Rough figures, taken from calculations and perturbed at random.

For a defect pair of Ti substituting for Hf and Sn substituting for Hf in monoclinic hafnium(IV) oxide, the (0/-) defect level above the top of the valence band expected from approximate PBE0 is 3.79 eV.
Evaluating the ΔE relative to the closest pair (lowest found, q = +4, d = 4.13 Å) for a vacancy of O next to a vacancy of O in bixbyite In2O3 (Ia-3) with approximate r2SCAN meta-GGA gives about 0.35 eV.
The approximate r2SCAN meta-GGA ΔE (substituting for Si in bulk Si0.75Ge0.25, relative to the main interface site) for Si0.75Ge0.25 on (110) Si with In substitution for either Ge or Si at the interface (incorporated dose: 1.19x10^14 at/cm2) (remark: the alloy is an ordered stand-in) is about -0.07 eV.
The approximate r2SCAN meta-GGA result for the (2-/3-) defect level above the top of the valence band of a defect pair of a H interstitial defect and a missing Ge atom in rutile germanium(IV) oxide (remark: v_Ge–H_i can rearrange into a lower defect) is 0.79 eV.
Question: For a defect pair of a missing Al atom and Mg substituting for Al in rhombohedral perovskite lanthanum aluminium oxide (remark: the host may rearrange around Mg_Al–v_Al(0)), what is the (0/2-) defect level below the bottom of the conduction band in approximate HSE06 hybrid DFT? Answer: 3.9 eV.
For the electron injection barrier shift for the P-for-Si substitution on the amorphous side of the Ti0.50(Si,Ge)0.50/Si0.5Ge0.5 junction (sample 6, site 9, local environment: 4 Ti, 1 Ge, 1 Si), the approximate r2SCAN (VASP, relaxed) value is about -0.12 eV.
The binding energy of the complex for Ga_Si× + S_O• ⇌ (Ga_Si–S_O)• (energy cost of separating the pair) that approximate r2SCAN meta-GGA assigns to a defect pair of S substituting for O and Ga substituting for Si in quartz (silicon(IV) oxide) (P3221, No. 154) is 2.5 eV.
The table lists the approximate HSE06 hybrid DFT binding energy of the complex for neutral defects (energy cost of separating the pair) for a defect pair of C substituting for N and Al substituting for B in h-boron nitride (P63/mmc, No. 194) as about -0.55 eV.
In this work, the (3+/2+) defect level above the top of the valence band for a defect pair of N substituting for O and N substituting for O in monoclinic zirconium(IV) oxide at the approximate PBE0 level is about 3.1 eV.
For the interfacial segregation energy (Ge bulk reference) of interstitial H at the Ge/Si(110) interface (incorporated dose: 1.59x10^14 at/cm2), approximate r2SCAN meta-GGA yields -0.05 eV.
The approximate r2SCAN meta-GGA functional places the 3D migration energy Em (upper bound) for Cu hopping between interstitial positions in α-quartz germanium(IV) oxide (P3121, No. 152, doubly positive, unpaired electrons: 1) at 1.39 eV.
For a defect pair of the Zn self-interstitial and Cu substituting for Zn in B4 zinc monoxide, approximate HSE06 hybrid DFT gives the binding energy of the complex for EF = Ev + Eg/2 (energy cost of separating the pair) as 1.6 eV.
The value we adopt for the approximate r2SCAN meta-GGA binding energy between a solute atom and a vacancy (positive if favourable) of v_Nb-mediated Pt_Nb diffusion in bcc columbium (Im-3m, No. 229) is about 0.22 eV.
